1. InP/Hg0.3125Zn0.6875S0.5Se0.125Te0.375 on GaAs(001): ML-HSE06 + SOC (remark: this method failed a lab check) conduction band discontinuity ΔE<sub>c</sub> (positive if higher in Hg<sub>0.3125</sub>Zn<sub>0.6875</sub>S<sub>0.5</sub>Se<sub>0.125</sub>Te<sub>0.375</sub>) -0.1 eV
2. Pnnm RuAs2(010) on P212121 Ag2SiO3(011): ML-r2SCAN+rVV10 with HSE06 band edges valence band discontinuity ΔE<sub>v</sub> (positive if higher in RuAs<sub>2</sub>) 0.7 eV
3. TiN(001) on LiTaO3(11−20) (lithium niobate structure): ML-r2SCAN+rVV10 with HSE06 band edges Schottky barrier to the conduction band 0.9 eV
4. P63mc BeO(10-10) on Fd-3m Si(111): ML-r2SCAN+rVV10 with HSE06 band edges valence band discontinuity ΔE<sub>v</sub> (positive if higher in BeO) -4.6 eV
5. SrRbBrH<sub>2</sub> in P4/mbm: ML-r2SCAN+rVV10 formation energy -1.1 eV atom⁻¹
6. Cu3Sn in P63/mmc, Cu and Sn on each other's sites, charge: 0: ML-r²SCAN site-exchange energy for two neighboring atoms 1.3 eV
7. film of tetragonal Ta<sub>4</sub>N<sub>5</sub>(001) on orthorhombic GeSe(001): ML-r2SCAN+rVV10 with HSE06 band edges (remark: this method failed a lab check) Schottky barrier to the conduction band 0.6 eV
8. Sn<sub>5</sub>Pd<sub>6</sub>Cr in Cmmm: ML-r²SCAN plasma frequency ω<sub>p</sub> 4.4 eV
9. GdLi<sub>3</sub>Br<sub>6</sub> in C2: ML-r2SCAN+rVV10 predicted electronic band gap 3.4 eV
10. Ti<sub>3</sub>Cu<sub>4</sub> on an AlGaN<sub>2</sub>(000-1) substrate: ML-r2SCAN with HSE06 band edges (remark: this method failed a lab check) Schottky barrier to the conduction band 1.4 eV
11. amorphous Ge–Si–As–S (6 at.% Ge, 5 at.% Si, 44 at.% As and 45 at.% S): an ML model of a learned potential dens. 3.1 g/cm³
12. film of tetragonal Gd<sub>2</sub>BiO<sub>2</sub>(103) on cubic SnTe(111): ML-r2SCAN+rVV10 with HSE06 band edges (remark: this method failed a lab check; 4f levels left out) Schottky barrier to the conduction band 0.2 eV